A machine-learned model estimated all of the following values to approximate the stated functional; they are not calculations or measurements. Some random noise has been added.

The ML-r2SCAN functional places the segregation energy per dopant atom for the GdSi (FeB type)/Si(110) heterointerface hosting the Mg-on-Si substitution (remark: an idealized interface) at -2.94 eV.
The ML-r2SCAN+rVV10 result for the interfacial work of separation (both surfaces relaxed, impurity retained by the one that binds it more strongly) of C49-type TiSi2(010) covered first with Cl at 0.35 monolayer coverage and then with CuAu(101) (remark: this method has passed no lab check, and failed one on pairs that react) is about 0.85 J/m2.
Estimated interfacial dopant segregation energy for one B atom in place of a host Ge atom at the plane of contact between Y5Ge3 and Ge(111) (remark: an idealized interface) (ML-r2SCAN): -0.8 eV.
System: CeO2 containing a single Fe interstitial and interstitial Sc as nearest neighbours; functional: ML-HSE06; neutral complex binding energy: about 0.91 eV.
If you need the relaxed work of separation for a film of Ta(110) on Sc2O3(110) (bixbyite structure) with C at a coverage of 3/4 ML at the interface (remark: this method failed a lab check: a work of adhesion's change between two substrates), ML-r2SCAN+rVV10 gives about 1.2 J/m².
What does ML-r2SCAN give for the interfacial segregation energy of a substitutional Te atom located at the Ge(001)/HfSi2 boundary (remark: an idealized interface)? about -3.2 eV.
With the ML-r2SCAN functional, the segregation energy (dopant energy at the best interface site minus that inside the semiconductor) for substitutional Zn on the Si site at the buried interface of TiAl2-covered Si(110) (remark: an idealized interface) works out to about -1.2 eV.
